Rough figures, taken from calculations and perturbed at random

wurtzite AlN (P63mc), complex of substitutional O on the N site and Y at a site normally held by Al at nearest-neighbour separation / approximate HSE06 / E_B (neutral) 1 eV
wurtzite GaN, Ca at a site normally held by Ga and S on the N sublattice side by side / approximate HSE06 / E_C − ε(+1/0) 3.17 eV
beta-Si3N4, nearest-neighbour configuration of the Mg-on-Si substitution and C substituting for N / approximate HSE06 (remark: C_N–Mg_Si can rearrange into a lower defect) / binding energy when E_F lies at the conduction band's bottom -1.82 eV
polar orthorhombic HfO2 (Pca21), C at a site normally held by O adjacent to N substituting for O / approximate HSE06 / ε(+1/0) − E_V 3.97 eV
monoclinic ZrO2, Sr on Zr's site next to interstitial F / approximate HSE06 (remark: Sr_Zr–F_i(0) can rearrange into a lower defect; the host may rearrange around Sr_Zr–F_i(0); Sr_Zr–F_i can rearrange into a lower defect; the host may rearrange around Sr_Zr(0); the host may rearrange around F_i(0); F_i can rearrange into a lower defect) / pair binding energy (Sr_Zr(0) + F_i(0) → Sr_Zr–F_i(0)) 1.68 eV
4H-SiC (P63mc), O_C-V_C pair / approximate HSE06 / complex binding energy for total charge +2 1.38 eV
C (Fd-3m), O on C's site next to Sn on C's site / approximate HSE06 / charge transition level (-1/-2) below the conduction band minimum 1.53 eV
zinc-blende GaAs, Ru atom at an interstitial site in charge state +2 / approximate HSE06 (remark: At the highest saddle the closed shell isn't the lowest electronic state; If the spin changes on the way, to 2 unpaired electrons, the barrier in r2SCAN in the smaller cell could be as low as 1.29 eV; If the spin changes on the way, to 4 unpaired electrons, the barrier in r2SCAN in the smaller cell could be as low as 1.36 eV) / rate-limiting migration barrier (in all three dimensions) 1.64 eV
HfZrO4 (Pc), F_O-W_Hf complex, an ordered alloy / approximate HSE06 (remark: some electrons of F_O–W_Hf(-2) may be the host's own) / transition level below conduction band (-1/-2) 0.73 eV
cubic Sc2O3 (Ia-3), complex of substitutional fluorine on the oxygen sublattice and nitrogen in place of one oxygen atom / approximate HSE06 / binding energy associated with F_O(-1) + N_O(-1) → F_O–N_O(-2) -0.47 eV
rhombohedral LaAlO3, nearest-neighbor pair of a missing Al atom and N at an O site / approximate HSE06 (remark: N_O–v_Al(+5) may not be converged; the host may rearrange around N_O–v_Al(+4)) / transition level above valence band (+5/+4) 0.77 eV
rock-salt MgO, Sc on Mg's site next to a vacancy of Mg / approximate HSE06 / binding energy for all-neutral constituents 6.46 eV
alpha-Al2O3 (R-3c), N_O-Cu_i complex / approximate HSE06 / binding energy (positive if they attract) (N_O(0) + Cu_i(+1) → N_O–Cu_i(+1)) 2.09 eV
zinc-blende GaP, Y_Ga–V_Ga complex [-3] / approximate r2SCAN / long-range migration barrier (in all three dimensions) 2.74 eV
α-quartz SiO2 (P3221), Li at an interstitial site and a single Mg atom replacing Si on neighbouring sites / approximate HSE06 (remark: the host may rearrange around Mg_Si(0)) / binding energy (positive if they attract) (between neutral defects) 6.63 eV
Ge (Fd-3m), Ge-site C with an adjacent Ge vacancy [-2], diamond-cubic / approximate r2SCAN / rate-limiting migration barrier (in all three dimensions) 2.62 eV
bulk 2H-WS2, Ta interstitial with charge 0, unpaired electrons: 5 / approximate r2SCAN (remark: If the spin changes on the way, to 1 unpaired electrons, the barrier in r2SCAN could be as low as 1.19 eV; If the spin changes on the way, to 1 unpaired electrons, the barrier in HSE06 could be as low as 1.63 eV; If the spin changes on the way, to 3 unpaired electrons, the barrier in r2SCAN could be as low as 1.25 eV; If the spin changes on the way, to 3 unpaired electrons, the barrier in HSE06 could be as low as 1.65 eV) / migration barrier (within the (0 0 1) plane) 1.98 eV
Si (Fd-3m), vanadium migration by the interstitial mechanism, diamond-cubic, charge 0, unpaired electrons: 1 / approximate HSE06 hybrid DFT (remark: If the spin changes on the way, to 5 unpaired electrons, the barrier in r2SCAN could be as low as 1.18 eV; In HSE06 the form with 5 unpaired electrons is 0.09 eV lower, and its own barrier is 1.00 eV; If the spin changes on the way, to 3 unpaired electrons, the barrier in r2SCAN could be as low as 1.38 eV; If the spin changes on the way, to 3 unpaired electrons, the barrier in HSE06 could be as low as 1.12 eV) / migration barrier for 3D diffusion 1.32 eV